Neither calculated nor measured, every value below is a machine-learned model's estimate of what the named method would find. Some random noise has been added.

The impurity-modified work of separation that estimated r2SCAN assigns to Y(0001) deposited over 7.0 atoms of Si per square nanometre on HfO2(210) (polar orthorhombic hafnia structure) (remark: not checked against measurements) is 2.3 J/m².
In estimated r2SCAN+rVV10, the film-substrate work of separation (including relaxation, with the impurity remaining on the surface where it is more stable) associated with Mo(110) on rock salt-type TaN(001) with 2/3 ML of S trapped beneath the film (remark: this method has passed no lab check, and failed one on pairs that react) is 1.6 J/m².
Turning to the Sn(100)/AlF3(11-20) (rhombohedral trifluoride structure) junction incorporating 8.7 atoms/nm² of Cr (remark: this method failed a lab check: a work of adhesion's change between two substrates), the estimated r2SCAN+rVV10 relaxed work of adhesion amounts to about 0.6 J/m².
Evaluating the relaxed work of adhesion for Mo(110) bonded to rock salt-type TaN(001) with O at a dose of 1.1e15 cm^-2 in between (remark: this method has passed no lab check, and failed one on pairs that react) with estimated r2SCAN+rVV10 gives 1.9 J/m2.
Here the separation energy per unit area (after relaxation, impurity kept on the side that minimizes the energy) for Ti(0001)/Bi2O3(-101) (bismite structure) with a sheet density of 9.1e14 H atoms per cm² between film and substrate (remark: this method failed a lab check: a work of adhesion's change between two substrates) is given by estimated r2SCAN+rVV10 as 3.9 J/m².
[estimated r2SCAN] The work of separation after relaxation for the NiAl(110)/K-ended KMgF3(001) (cubic perovskite structure) boundary decorated with 5.3 atoms of C per square nanometre (remark: not checked against measurements) is 0.4 J/m².
For NiAl(110) on N-ended TaN(11-21) (ε-TaN structure) with 12.9 B atoms per square nanometre where the two meet (remark: not checked against measurements), the estimated r2SCAN interfacial work of separation is 2.8 J/m².
For reference, the estimated r2SCAN film-substrate work of separation (including relaxation, with the impurity remaining on the surface where it is more stable) for Ru(0001) deposited over Al at a dose of 2.6e14 cm^-2 on rutile-type TiO2(110) (remark: not checked against measurements) is 1.33 J/m2.
Density functional theory with estimated r2SCAN puts the relaxed work of separation (impurity left on the energetically preferred surface) for a film of Sn(100) on Si-ended 312 MAX-type Ti3SiC2(0001) with 10.3 atoms of P per square nanometre at the interface (remark: not checked against measurements) at 0.21 J/m2.
Based on estimated r2SCAN+rVV10, the relaxed work of adhesion for the Ta(110)/rock salt-type TiN(001) interface after the addition of a sheet density of 9.0e14 F atoms per cm² (remark: this method has passed no lab check, and failed one on pairs that react) is estimated at 0.98 J/m².
The predicted relaxed film-substrate work of separation for an overlayer of Al(001) on ReB2(10-10) (rhenium diboride structure) with Mg at an areal density of 4.6 nm^-2 at the buried interface (remark: not checked against measurements), using estimated r2SCAN, is about 2.1 J/m².
Property: work of adhesion (energy per area to part the interface into relaxed surfaces, leaving the impurity where the energy is lower); system: Na(110) in contact with B-ended rhombohedral MoB2-type MoB2(0001) across an interface containing F at a dose of 2.8e14 cm^-2 (remark: not checked against measurements); estimated r2SCAN value: about 1.9 J/m2.
The table lists the estimated r2SCAN work of separation for Sr-ended SrHfO3(101) (orthorhombic perovskite structure) covered first with 3.8e14 N atoms per square centimetre and then with Co(0001) (remark: not checked against measurements) as about 0.87 J/m2.
Evaluating the work of separation (relaxed separated slabs minus the joined interface, per unit area, with the impurity on its preferred side) for Rh(111)/β-YF3-type YF3(010) with P impurities at 1.2e15 cm⁻² between film and substrate (remark: this method failed a lab check: a work of adhesion's change between two substrates) with estimated r2SCAN+rVV10 gives 0.3 J/m2.
